Task: estimate the ML-r2SCAN meta-GGA result for the neutral point defect V(Y) in Y3Cu2Ga (space group #164) (Y-rich).
Answer: E_form 1.87 eV

Q: What does ML-r2SCAN meta-GGA give for Na8SnAs4 (space group #227)?
A: The hole effective mass mh* is 2.26 mₑ.